| Formula | Symmetry | Method | Remark | Result |
|---|---|---|---|---|
| YHfS | Pmmn | ML-r²SCAN | - | maximum plasma frequency 3.8 eV |
| a-B$_{0.94}$H$_{0.06}$ (2.188 g/cm3) | - | ML-r²SCAN with HSE06's shift | a learned potential made the glass; this method failed a lab check | optical constant n at 633 nm 3.4 |
| Ba$_{2}$HfGeSe$_{6}$ | P4mm | ML-r²SCAN shifted to the HSE06 gap | - | predicted E$_{onset}$ − E$_{g}$ 0.58 eV |
| Cs$_{2}$AgZn(SCP)$_{5}$ | Pmn2$_{1}$ | ML-r²SCAN | - | average sound speed v$_{avg}$ 1.9 km s⁻¹ |
| Y2Pt3CuRh4 | P-4m2 | ML-r²SCAN | - | imaginary part of the dielectric function at 633 nm 23 |
| P-4m2 AlGaAs$_{2}$(100) [zincblende (110)] on top of F-43m GaP(110) | - | ML-r²SCAN+rVV10 | - | interface dipole Δ -0.1 eV |
| Y2Pt4AuSi3 | P-4m2 | ML-r²SCAN | - | ω$_{p}$,min 3.1 eV |
| V$_{3}$CrPd$_{12}$ | I-4m2 | ML-r²SCAN | - | mean atomic volume 15 Å³/atom |